# Values estimated by a neural network for materials that may not exist

Q: What does ML-r2SCAN give for the (001) orthorhombic B₁₉Co₄HoTi₆V₃ surface (space group Pmmm)?
A: The surface energy σ is 2.77 J/m².

Task: estimate the ML-r2SCAN result for the (001) tetragonal Ba₅In₄Mg surface (space group P4/mmm).
Answer: surface energy σ 0.55 J/m²